Estimates from a network trained on simulations for known or invented materials (not calculations).

ML-r2SCAN predicts that the monoclinic Ni3IrSi4 (012) surface (P21/m) has an isotropic part of the surface stress tensor (positive for tension) of 0.90 N/m.

ML-r2SCAN+rVV10 predicts that hexagonal Ta4AlC3 (0001) on top of bcc K (111) has a minimum interfacial distance of 3.41 angstrom.

ML-r2SCAN predicts that AgCdO2 (P23) has a F_vib(50 K) of 44.1 meV per atom.

ML-r2SCAN predicts that trigonal Mg2In3CrSe8 (P3m1) has a m_e* in the ab plane of 0.33 m_0.